Properties predicted by machine learning

Sc6AuZn3 in P21/m, monoclinic was studied in ML-r²SCAN, where its bulk modulus equals 79 GPa.
La0.47Si0.35Al0.18O1.675 glass was studied in ML-HSE (remark: a learned potential made the glass), where its estimated gap with tail states equals 5.6 eV.
C8H6Br2I2CuN4 in P21/c, monoclinic was studied in ML-r2SCAN+rVV10, where its shear modulus equals 6 GPa.
the trigonal GST (0001)/6H silicon carbide (10-10) heterojunction was studied in ML-r2SCAN+rVV10 with HSE06 band edges, where its valence offset (film less substrate) equals 1.6 eV.
Ge and Si on each other's sites in CaGeSi in P-6m2 (charge: 0) was studied in ML-r²SCAN, where its energy to exchange two nearby atoms equals 0.0 eV.
ThAl2Sn2O9 in C2/m, monoclinic was studied in ML-r²SCAN, where its shear modulus equals 79 GPa.
Within ML-r2SCAN+rVV10, Ca9BeCd2Sb6N18 in C2/m, monoclinic is found to have a bulk modulus of 135 GPa.
Within ML-r2SCAN+rVV10, amorphous Bi51B44P5 oxide (remark: a learned potential made the glass) is found to have a density of 6.5 g/cm³.
Within ML-r2SCAN with HSE06's shift, amorphous Sn55In20Ge18Al7 oxide (remark: a learned potential made the glass; this method failed a lab check) is found to have an estimated Tauc gap of 2.5 eV.
the cubic sodium fluoride (100)/sulvanite-type copper tantalum telluride (110) heterojunction was studied in ML-r2SCAN+rVV10 with HSE06 band edges, where its valence offset (film less substrate) equals -4.7 eV.
a (10-12)-oriented In2BiTe surface in P-3m1, trigonal was studied in ML-r2SCAN+rVV10, where its work function equals 4.3 eV.
Si–C–H glass (57 at.% Si, 8 at.% C and 35 at.% H, ρ = 2.215 g/cm³) was studied in ML-r2SCAN+rVV10 (remark: a learned potential made the glass), where its formation energy equals 0.2 eV/atom.
HfCu6Zn2Al2Si2 in Immm, orthorhombic was studied in ML-r²SCAN, where its formation energy equals -0.2 eV/atom.
Fe8Zn in I4/mmm was studied in ML-GGA-PBEsol, where its resistivity at 300 K equals 15 μΩ cm.
Within ML-r2SCAN+rVV10, amorphous Ti54Fe46 oxide (remark: a learned potential made the glass) is found to have a formation energy of -2.8 eV/atom.
Within ML-r²SCAN, Nb3N in Pm-3n, cubic is found to have a resistivity at 300 K of 58 μΩ cm.
AlZrSiOxNy glass (Al:Zr:Si = 66:23:11, O:N = 83:17) was studied in ML-r2SCAN with HSE06's shift (remark: a learned potential made the glass; this method failed a lab check), where its estimated Tauc gap equals 4.5 eV.
Ge2CS6 in Ibam, orthorhombic was studied in ML-r2SCANh (remark: without LO-TO splitting), where its highest zone-center phonon equals 930 cm-1.
Within ML-r2SCAN+rVV10, the (20-1) surface of Ba2In2CoPd in P21/m is found to have a work function of 2.5 eV.
Within ML-HSE, Ti3Te2 in R-3c, rhombohedral is found to have an estimated band gap of 0.0 eV.
Within ML-r²SCAN, Ni2TaIn in Fm-3m, cubic is found to have a resistivity at 300 K of 52 μΩ cm.
Within ML-r2SCAN+rVV10, W(110) on BaO(001) (rock salt structure) (remark: this method failed a lab check) is found to have a work of separation of 1.3 J/m².
a (001)-oriented ordered MgS0.5Se0.5 surface in I-42d, tetragonal (from the bulk band edges) was studied in ML-r2SCAN+rVV10, where its ionization potential equals 6.7 eV.
A neutral Cd vacancy (VCd) in CdAsP in I212121, orthorhombic (Cd-rich limit) was studied in ML-r2SCAN+rVV10, where its formation energy equals 2.3 eV.
Within ML-r2SCAN+rVV10, LuTe6IF6 in P2/c, monoclinic is found to have an electron effective mass of 0.5 m_e.
Interstitial F (F_i) diffusion in yttrium trifluoride (YF3) in Pnma, orthorhombic (ion charge: -1, path: the easiest) was studied in ML-r2SCAN on a learned potential's paths, where its migration barrier equals 0.1 eV.
Within an ML model of a learned potential, amorphous Ge46Te54 is found to have a density of 5.5 g/cm³.
Within ML-r2SCAN+rVV10, ScMnCd2InBi in I4/mmm, tetragonal is found to have an estimated band gap of 0.0 eV.
YZrTiSi2 in P4/mbm, tetragonal was studied in ML-r²SCAN, where its plasma frequency equals 2.0 eV.
Within ML-r2SCAN with HSE06's shift, Mg0.29In0.16Si0.55 glass (remark: a learned potential made the glass; this method failed a lab check) is found to have an estimated Tauc gap of 1.5 eV.
Within ML-r2SCAN+rVV10 with HSE06 band edges, I4/mcm TlInTe2(110) on R-3m Bi2Te2S(0001) is found to have a valence offset (film less substrate) of 0.8 eV.
Within an ML model of a dielectric-dependent hybrid+SOC, the lanthanum scandate–BaxSr1−xTiO3 (x = 0.5) heterointerface grown on La0.5Bi0.5ScO3(001) (remark: this method failed a lab check) is found to have a hole barrier from the first layer into the second of -0.4 eV.